Estimated by a model fitted to DFT

1. monoclinic HfO2 (space group P21/c), nearest-neighbor pair of interstitial Co and Sr in place of one Hf atom: ML-HSE06 (remark: shallow levels aren't counted) transition level for +3/+1 relative to the VBM 0.46 eV